# Estimates from a network trained on simulations for materials that may not exist (not first-principles results)

With ML-DFT (r2SCAN), we obtain for Ba24Sr7Mg4Sc [I4/mmm] a plasmonic quality factor −ε1/ε2 at 633 nm of 0.9. Calculations on Ti9Nb3Zn4Fe8 [Cmm2, #35] with ML-DFT (r2SCAN) yield a plasmonic quality factor −ε1/ε2 at 633 nm of 0.0. Calculations on Y2Au2Pb [P4_2/mnm, #136] with ML-DFT (r2SCAN) yield a plasmonic quality factor −ε1/ε2 at 633 nm of 0.2. With ML-DFT (r2SCAN), we obtain for Nb4Rh7La6 [Im-3m, #229] a plasmonic quality factor −ε1/ε2 at 633 nm of 0.1. With ML-DFT (r2SCAN), we obtain for ZrIr4B2 [Pnma] a plasmonic quality factor −ε1/ε2 at 633 nm of 0.0. Calculations on Zr8Fe2C [C2/m, #12] with ML-DFT (r2SCAN) yield a plasmonic quality factor −ε1/ε2 at 633 nm of 0.0. With ML-DFT (r2SCAN), we obtain for GeAl8 [I4/mmm, #139] a plasmonic quality factor −ε1/ε2 at 633 nm of 1.6. With ML-r2SCAN+rVV10, we obtain for BaCoSi [P4/nmm, #129] a plasmonic quality factor −ε1/ε2 at 633 nm of 0.1. With ML-DFT (r2SCAN), we obtain for Sr3Se [Pmmn, #59] a plasmonic quality factor −ε1/ε2 at 633 nm of 0.5. Calculations on Ce3Ni2Pb5Au5 [Amm2, #38] with ML-DFT (r2SCAN) yield a plasmonic quality factor −ε1/ε2 at 633 nm of 0.2. With ML-DFT (r2SCAN), we obtain for Sr2CuIn4Al3 [P-4m2, #115] a plasmonic quality factor −ε1/ε2 at 633 nm of 0.0. With ML-DFT (r2SCAN), we obtain for Sr2PtZn4Ag3 [P-4m2, #115] a plasmonic quality factor −ε1/ε2 at 633 nm of 1.2. With ML-DFT (r2SCAN), we obtain for Ca2Zn3AgY4 [P-6m2, #187] a plasmonic quality factor −ε1/ε2 at 633 nm of 0.4. With ML-DFT (r2SCAN), we obtain for Ge2Ga5Al5 [C2/m] a plasmonic quality factor −ε1/ε2 at 633 nm of 1.0. Calculations on Sc4RuNi [P4/mmm, #123] with ML-DFT (r2SCAN) yield a plasmonic quality factor −ε1/ε2 at 633 nm of 0.1. Calculations on La8In2Sn [C2/m, #12] with ML-DFT (r2SCAN) yield a plasmonic quality factor −ε1/ε2 at 633 nm of 0.3. Calculations on Ca9Zn2Cu4Ge12 [C2/m, #12] with ML-DFT (r2SCAN) yield a plasmonic quality factor −ε1/ε2 at 633 nm of 0.0. With ML-DFT (r2SCAN), we obtain for MnRh3Sb4 [Pbam, #55] a plasmonic quality factor −ε1/ε2 at 633 nm of 0.1. With ML-DFT (r2SCAN), we obtain for Zn3InAu2 [P-3m1, #164] a plasmonic quality factor −ε1/ε2 at 633 nm of 1.2. With ML-DFT (r2SCAN), we obtain for Ge12Sn3As [P4/mmm, #123] a plasmonic quality factor −ε1/ε2 at 633 nm of 0.2. Calculations on LaMgSnBi [Pmmm, #47] with ML-r2SCAN+rVV10 yield a plasmonic quality factor −ε1/ε2 at 633 nm of 0.6. Calculations on ZrPd2Mg2 [C2/m, #12] with ML-DFT (r2SCAN) yield a plasmonic quality factor −ε1/ε2 at 633 nm of 0.2. With ML-DFT (r2SCAN), we obtain for Ni5B [Cm, #8] a plasmonic quality factor −ε1/ε2 at 633 nm of 0.5. With ML-DFT (r2SCAN), we obtain for Ba2MgFe4Sb3 [P-4m2, #115] a plasmonic quality factor −ε1/ε2 at 633 nm of 0.0. Calculations on Cu12Si5 [I4/m] with ML-DFT (r2SCAN) yield a plasmonic quality factor −ε1/ε2 at 633 nm of 0.6. Calculations on Y2Cu3RuAl4 [P-4m2, #115] with ML-DFT (r2SCAN) yield a plasmonic quality factor −ε1/ε2 at 633 nm of 0.4. With ML-DFT (r2SCAN), we obtain for Yb2TlSb2RhSe10 [P6_3mc, #186] a plasmonic quality factor −ε1/ε2 at 633 nm of 0.0. With ML-DFT (r2SCAN), we obtain for Sc2Pt5Ge [Imm2, #44] a plasmonic quality factor −ε1/ε2 at 633 nm of 0.0. With ML-DFT (r2SCAN), we obtain for Sc3Ti2Zn3 [Immm, #71] a plasmonic quality factor −ε1/ε2 at 633 nm of 0.0. Calculations on YRh7Sn2 [I4/mmm] with ML-DFT (r2SCAN) yield a plasmonic quality factor −ε1/ε2 at 633 nm of 0.3. With ML-DFT (r2SCAN), we obtain for Cu5Ag2Po8Pt7Rh4 [P-4m2] a plasmonic quality factor −ε1/ε2 at 633 nm of 0.1. With ML-DFT (r2SCAN), we obtain for TaNi4B2 [Cmmm, #65] a plasmonic quality factor −ε1/ε2 at 633 nm of 0.4.